Output of a DFT surrogate (not calculations)

When C3La6N6Se4Te2 (P-3m1) is calculated with ML-r²SCAN, the energy offset between the first and second valence bands is 0.002 eV.
We ran ML-r²SCAN on YZrO2N (Ibca) and found that its energy offset between the first and second valence bands is 0.025 eV.
When AgCu2TaTe2S2 (P222) is calculated with ML-r²SCAN, the energy offset between the first and second valence bands is 0.054 eV.
We ran ML-r²SCAN+rVV10 on C2N2O2Sn (P-1) and found that its energy offset between the first and second valence bands is 0.419 eV.